Task: estimate the ML-r²SCAN result for SbPtScO6 [P42nm] (remark: without LO-TO splitting).
Answer: highest phonon wavenumber at q = 0 (without LO–TO splitting) 775 cm-1

Task: estimate the ML-r²SCAN+U result for Ca2 O3 Ti1 [No. 164] (remark: without LO-TO splitting).
Answer: highest phonon wavenumber at q = 0 (without LO–TO splitting) 532 cm-1

Q: What does ML-r²SCAN give for Y2ZnO4 [Pnma] (remark: without LO-TO splitting)?
A: The highest phonon wavenumber at q = 0 (without LO–TO splitting) is 699 cm-1.

Task: estimate the ML-r²SCAN result for Ge1 O5 Te1 [No. 15] (remark: without LO-TO splitting).
Answer: highest phonon wavenumber at q = 0 (without LO–TO splitting) 924 cm-1

Q: What does ML-r²SCAN give for C4H8Li2N8O10 [P-1] (remark: without LO-TO splitting)?
A: The highest phonon wavenumber at q = 0 (without LO–TO splitting) is 3544 cm-1.

Q: What does ML-r²SCAN+rVV10 give for CsPSeS2 [Immm] (remark: without LO-TO splitting)?
A: The highest phonon wavenumber at q = 0 (without LO–TO splitting) is 650 cm-1.

Q: What does ML-HSE give for O9 Se2 Sr3 [No. 15] (remark: without LO-TO splitting)?
A: The highest phonon wavenumber at q = 0 (without LO–TO splitting) is 850 cm-1.

Task: estimate the ML-PBEsol+U result for Cu1 F2 O1 [No. 12] (remark: without LO-TO splitting).
Answer: highest phonon wavenumber at q = 0 (without LO–TO splitting) 1689 cm-1

Q: What does ML-r²SCAN+U give for double perovskite La2NiRuO6 (remark: without LO-TO splitting)?
A: The highest phonon wavenumber at q = 0 (without LO–TO splitting) is 655 cm-1.

Task: estimate the ML-r²SCAN result for Ag3 Sb1 Te3 [No. 15] (remark: without LO-TO splitting).
Answer: highest phonon wavenumber at q = 0 (without LO–TO splitting) 157 cm-1

Q: What does ML-r²SCAN+U give for Fe1 In1 O5 Pt1 [No. 55] (remark: without LO-TO splitting)?
A: The highest phonon wavenumber at q = 0 (without LO–TO splitting) is 724 cm-1.

Q: What does ML-r²SCAN give for Mn1 Pt1 Sn1 [No. 216] (remark: without LO-TO splitting)?
A: The highest phonon wavenumber at q = 0 (without LO–TO splitting) is 177 cm-1.

Task: estimate the ML-r²SCAN result for As20 Ge4 Si6 W5 [No. 186] (remark: without LO-TO splitting).
Answer: highest phonon wavenumber at q = 0 (without LO–TO splitting) 486 cm-1

Task: estimate the ML-r²SCAN+rVV10 result for C12H8MnN8 [No. 4] (remark: without LO-TO splitting).
Answer: highest phonon wavenumber at q = 0 (without LO–TO splitting) 3226 cm-1

Task: estimate the ML-r²SCAN result for Ag1 O24 Rh3 Ru8 [No. 164] (remark: without LO-TO splitting).
Answer: highest phonon wavenumber at q = 0 (without LO–TO splitting) 715 cm-1

Q: What does ML-r²SCAN give for As1 Mn1 Na1 [No. 129] (remark: without LO-TO splitting)?
A: The highest phonon wavenumber at q = 0 (without LO–TO splitting) is 240 cm-1.

Task: estimate the ML-r²SCAN result for Na1 O8 P2 Sb1 [No. 148] (remark: without LO-TO splitting).
Answer: highest phonon wavenumber at q = 0 (without LO–TO splitting) 1235 cm-1

Q: What does ML-r²SCANh give for Ti4Ta2O13 [C2/c] (remark: without LO-TO splitting)?
A: The highest phonon wavenumber at q = 0 (without LO–TO splitting) is 910 cm-1.

Q: What does ML-r²SCAN+rVV10 give for K1 S6 Ta1 U1 [No. 149] (remark: without LO-TO splitting)?
A: The highest phonon wavenumber at q = 0 (without LO–TO splitting) is 380 cm-1.

Q: What does ML-r²SCAN give for Co1 Cu4 La4 O4 S3 [No. 99] (remark: without LO-TO splitting)?
A: The highest phonon wavenumber at q = 0 (without LO–TO splitting) is 483 cm-1.

Task: estimate the ML-r²SCAN result for B7 Ge1 Rh4 W8 [No. 8] (remark: without LO-TO splitting).
Answer: highest phonon wavenumber at q = 0 (without LO–TO splitting) 680 cm-1

Q: What does ML-r²SCAN+U give for O5 Ti2 Zr1 [No. 12] (remark: without LO-TO splitting)?
A: The highest phonon wavenumber at q = 0 (without LO–TO splitting) is 743 cm-1.

Task: estimate the ML-r²SCAN result for C6 Co1 Dy1 N6 [No. 14] (remark: without LO-TO splitting).
Answer: highest phonon wavenumber at q = 0 (without LO–TO splitting) 2372 cm-1

Q: What does ML-HSEsol give for Mg1 P4 Si2 Zn1 [No. 7] (remark: without LO-TO splitting)?
A: The highest phonon wavenumber at q = 0 (without LO–TO splitting) is 502 cm-1.

Q: What does ML-r²SCAN+rVV10 give for Bi2 Mg3 N2 Sc3 [No. 194] (remark: without LO-TO splitting)?
A: The highest phonon wavenumber at q = 0 (without LO–TO splitting) is 541 cm-1.

Q: What does ML-r²SCAN+rVV10 give for Cl6 O1 Sr4 [No. 47] (remark: without LO-TO splitting)?
A: The highest phonon wavenumber at q = 0 (without LO–TO splitting) is 395 cm-1.

Task: estimate the ML-HSEsol result for Br6 Ga2 Hg3 Li2 S2 [No. 2] (remark: without LO-TO splitting).
Answer: highest phonon wavenumber at q = 0 (without LO–TO splitting) 424 cm-1

Task: estimate the ML-r²SCAN+rVV10 result for K1 Sb1 Sn1 Te3 [No. 11] (remark: without LO-TO splitting).
Answer: highest phonon wavenumber at q = 0 (without LO–TO splitting) 159 cm-1

Task: estimate the ML-r²SCAN result for ErVO4 [I41/a] (remark: without LO-TO splitting).
Answer: highest phonon wavenumber at q = 0 (without LO–TO splitting) 866 cm-1

Q: What does ML-r²SCAN give for As6 Ga2 Sr5 [No. 55] (remark: without LO-TO splitting)?
A: The highest phonon wavenumber at q = 0 (without LO–TO splitting) is 250 cm-1.

Task: estimate the ML-r²SCAN+rVV10 result for Bi2 Cd1 Se4 [No. 166] (remark: without LO-TO splitting).
Answer: highest phonon wavenumber at q = 0 (without LO–TO splitting) 182 cm-1

Q: What does ML-r²SCAN give for Cs1 Hf6 N9 Na2 [No. 12] (remark: without LO-TO splitting)?
A: The highest phonon wavenumber at q = 0 (without LO–TO splitting) is 735 cm-1.